Rough figures, taken from calculations and perturbed at random.

In approximate r2SCAN+rVV10 with HSE06 band edges, the valence band offset ΔEv (positive if lower in AlInP₂) associated with AlInP₂(112) [zincblende (110)] covered by BaSrTi₂O₆(100) [perovskite (110)] is about -2.94 eV.
The entry for PbO(100) covered by MoSe₂(0001) records the approximate r2SCAN+rVV10 with HSE06 band edges valence band offset ΔEv (positive if lower in PbO) as 0.5 eV.
Going by approximate hybrid DFT (HSE06), the complex binding energy ((Al_Si–S_O)⁺¹ from Al_Si⁰ + S_O⁺¹, positive means attraction) for the Al–S complex (AlSi–SO) in α-quartz SiO₂ (P3₂21, trigonal) should be 2.85 eV.
Our approximate hybrid DFT (HSE06) estimate of the complex binding energy ((V_N–Hᵢ)⁺¹ from V_N⁺¹ + Hᵢ⁰, positive means attraction) for a vacancy of N next to interstitial H in BN (F-43m) (remark: v_N–H_i can rearrange into a lower defect; v_N can rearrange into a lower defect) is 4.35 eV.
For the (0 0 1) in-plane migration barrier of H migration by the interstitial mechanism in MoS2 (P63/mmc, bulk 2H, charge -1), approximate DFT (r2SCAN) yields about 0.01 eV.
In approximate hybrid DFT (HSE06), the migration energy barrier along the [0 1 0] direction associated with interstitial Fe (Feᵢ) diffusion in β-Ga₂O₃ (triply positive, unpaired electrons: 5) is 0.5 eV.
The approximate DFT (r2SCAN) value of the metastable charge-state transition level (-1/0) referenced to the VBM for the F–O complex (F_O–Oᵢ) in beta-Ga₂O₃ (C2/m, monoclinic) (remark: F_O–O_i(0) has rearranged away from the named sites; F_O–O_i(-1) has rearranged away from the named sites) is about 1.25 eV.
This section concerns CuAu(101) on W2C(101) (ζ-Fe2N structure), whose work of separation (WoS) in approximate r2SCAN+rVV10 is 2.73 J m-2.
Within the approximate r2SCAN+rVV10 with HSE06 band edges approximation, the valence band offset ΔEv (positive if lower in HfSiO₄) for Fm-3m CrN(100) on I41/amd HfSiO4(110) takes the value about 3.40 eV.
The approximate HSE06 with spin–orbit coupling data give the conduction band offset ΔEc (positive if lower in In₀.₀₆₂₅Al₀.₆₂₅Ga₀.₃₁₂₅P) for the junction between In₀.₀₆₂₅Al₀.₆₂₅Ga₀.₃₁₂₅P and AlₓGa₁₋ₓP (x = 0.5625), pseudomorphic on GaAs₀.₁₂₅P₀.₈₇₅(001) as 0.0 eV.
The approximate hybrid DFT (HSE06) value of the charge-state transition level (+3/+4) referenced to the VBM for the Cl–P complex (ClC–PC) in 4H-SiC (remark: Cl_C–P_C(+4) may not be converged) is 1.3 eV.
The approximate r2SCAN+rVV10 with HSE06 band edges valence band offset ΔEv (positive if lower in La₂O₃) for trigonal La₂O₃(0001) covered by YNbO₄(010) is -1.20 eV.
In the case of Bi on Si's site next to interstitial Cl in diamond cubic Si (Fd-3m), the metastable charge-state transition level (0/+1) under the CBM from approximate hybrid DFT (HSE06) is about 0.8 eV.
Within the approximate r2SCAN+rVV10 with HSE06 band edges approximation, the conduction band offset ΔEc (positive if lower in WSSe) for a MoSeTe/WSSe heterobilayer takes the value about 0.1 eV.
For N-vacancy-assisted migration of N-site S in zinc blende BN (doubly positive), we find the approximate hybrid DFT (HSE06) barrier to long-range migration in three dimensions to be about 7.59 eV.
The entry for Sn replacing Ga or In at the interface of In₀.₅Ga₀.₅P grown on GaAs(001) (areal density 0.78 × 10¹⁴ cm⁻²) records the approximate DFT (r2SCAN) energy of segregation to the interface from within GaAs as about -0.02 eV.
For Zn replacing Al or Ga at the interface of AlAs grown on GaAs(001) (areal density 1.56 × 10¹⁴ cm⁻²), we find the approximate DFT (r2SCAN) energy of segregation to the interface from within AlAs to be -0.23 eV.
When MgS(100) covered by NiO(100) is treated with approximate r2SCAN+rVV10 with HSE06 band edges, the conduction band offset ΔEc (positive if lower in MgS) is 0.6 eV.
